compound  space group  theory  B0 [GPa]
Ca4In2SnPd  R3m  ML-r²SCAN+rVV10  40
La5Ti9Pd4S3  P2_1/c  ML-r2SCAN  85
LaZnPd2Si  I4mm  ML-r2SCAN  112
TaTi6CuAs2S5  I4/m  ML-r2SCAN  122
CdAu2CuSe4  C2/c  ML-r2SCAN  56
MgTi9NbZn2Cu  P4/mmm  ML-r2SCAN  111
Hf2O3S  R3  ML-r²SCAN+rVV10  193
K2TeBr6  Fm-3m  ML-r²SCAN+rVV10  17
Ba12Be6Te3As6P4  P-1  ML-r2SCAN  40
Nb2Zn3Ge  P4_2/mnm  ML-r²SCAN+rVV10  158
Tl3S4  C2/m  ML-r²SCAN+rVV10  32
Sc8Al4CoSi5Ge2  I4/mmm  ML-r2SCAN  101